Approximate values from a learned model for materials that may not exist (not calculations)

- GeMg$_{2}$SiSr$_{2}$ (space group P4mm, #99): ML-hybrid DFT (HSE06) estimated smallest valence-to-conduction band separation at the same k-point 0.38 eV
- CsH$_{2}$RbSe$_{2}$ (space group Pm, #6): ML-DFT (r2SCAN) estimated slope of E$_{g}$ versus the natural logarithm of volume -1.96 eV
- PtSi$_{9}$ (space group R$\bar{3}$m, #166): ML-DFT (r2SCAN) calculated density 3.86 g cm⁻³
- Gd3Ag2Rb3 (space group P-62m): ML-DFT (r2SCAN) magnitude of the spin polarisation P at the Fermi energy 1.4 %
- H$_{5}$I$_{2}$NaO$_{2}$ (space group Amm2, #38): ML-r²SCAN+rVV10 shifted to the HSE06 gap long-wavelength birefringence 0.119
- AsCd$_{6}$Cl$_{3}$P$_{2}$ (space group C2/m, #12): ML-r²SCAN+rVV10 density-of-states mass of conduction electrons 0.195 m0
- Ca$_{4}$K$_{6}$NaNb$_{3}$O$_{15}$ (space group C2/m, #12): ML-DFT (r2SCAN) density-of-states mass of conduction electrons 2.28 m0
- Bi$_{2}$HfNi$_{4}$O$_{14}$ (space group R3, #146): ML-r²SCAN shifted to the HSE06 gap ideal solar cell efficiency for a 0.5 μm thick absorber with direct absorption only 23.4 %
- KLiO (space group Pmmn, #59): ML-DFT (r2SCAN) r2SCAN band gap before spin-orbit correction 3.17 eV
- BrCu$_{4}$NaO$_{9}$P$_{2}$ (space group P$\bar{1}$, #2): ML-r²SCAN shifted to the HSE06 gap estimated offset of the absorption onset above the band gap 0.056 eV
- Al$_{2}$Ni$_{2}$Rh (space group P4/mbm, #127): ML-DFT (r2SCAN) E$_{coh}$ with spin-orbit coupling 4.98 eV per atom
- Co$_{2}$CuO$_{4}$ (space group Fd$\bar{3}$m, #227): ML-DFT (r2SCAN) imaginary dielectric function ε$_{2}$ (interband only) at 2 eV 4.13
- Ag$_{3}$Ge$_{3}$P$_{6}$Sn$_{2}$ (space group I$\bar{4}$3m, #217), C$_\text{P}$ defect, at the allowed chemical potentials that minimize its formation energy: ML-r²SCAN with HSE06 band edges (remark: further charges may be stable) defect formation energy of the 0 charge state for E$_{F}$ at the valence band edge 2.18 eV
- Pt$_{3}$V$_{2}$ (space group I4/mmm, #139): ML-DFT (r2SCAN) L* 82.7
- Au$_{2}$Bi$_{4}$Sn$_{3}$ (space group C2/m, #12): ML-r²SCAN+rVV10 absorption cross section per unit volume of a small sphere in water from 700 to 1350 nm 2.30 μm²/μm³
- Ti10Zn9In2Pt4 (space group Pm): ML-DFT (r2SCAN) imaginary dielectric function ε$_{2}$ (interband only) at 2 eV 23.3